Output of a DFT surrogate for known or invented materials (not first-principles results).

compound; space group; theory; remark; result
a-Ag–Ge–Te–S (6 at.% Ag, 6 at.% Ge, 60 at.% Te and 28 at.% S); -; ML-r2SCAN+rVV10; a learned potential made the glass; density ρ 5.1 g/cm3
PbAg2P2O7; P-1, triclinic; ML-r2SCAN meta-GGA; -; r2SCAN electronic dielectric constant 3.5